Machine-learning estimates, not calculations

Q: What does surrogate r2SCAN+rVV10 give for a film of Pd4Se(001) on YB12(100)?
A: The work of separation is 3.7 J/m².

Task: estimate the surrogate r2SCAN+rVV10 result for a film of NbRu(101) on NaCl(110) (remark: this method failed a lab check: work of separation).
Answer: work of separation 0.76 J/m²

Task: estimate the surrogate r2SCAN+rVV10 result for Fm-3m ThN(100) on I41/a SrWO4(112) (remark: this method failed a lab check: work of separation).
Answer: work of separation 1.56 J/m²

Task: estimate the surrogate r2SCAN+rVV10 result for F-43m ZnS(110) on Pm-3m SrZrO3(100).
Answer: work of separation 0.76 J/m²

Q: What does surrogate r2SCAN+rVV10 give for a film of Ni3N(10-11) on Rb2HgO2(001) (remark: this method failed a lab check: work of separation)?
A: The work of separation is 0.49 J/m².

Q: What does surrogate r2SCAN+rVV10 give for P63mc Ru7B3(0001) on Pm-3n Nb3Sn(111)?
A: The work of separation is 5.7 J/m².

Q: What does surrogate r2SCAN+rVV10 give for P63/mmc Ru(10-10) on R-3m KErTe2(10-14) (remark: this method failed a lab check: work of separation)?
A: The work of separation is 1.86 J/m².

Task: estimate the surrogate r2SCAN+rVV10 result for a film of CuAl(11-2) on BaMg2P2(10-11) (remark: this method failed a lab check: work of separation).
Answer: work of separation 1.22 J/m²

Task: estimate the surrogate r2SCAN+rVV10 result for a film of RhSi(111) on Pt2B(0001).
Answer: work of separation 3.44 J/m²

Q: What does surrogate r2SCAN+rVV10 give for P21/c MoO2(010) on P42/mnm TaO2(101)?
A: The work of separation is 2.01 J/m².

Task: estimate the surrogate r2SCAN+rVV10 result for a film of ZrN(100) on TiSi(001).
Answer: work of separation 2.28 J/m²

Q: What does surrogate r2SCAN+rVV10 give for Fm-3m Pb(111) on P213 PdGa(111)?
A: The work of separation is 2.1 J/m².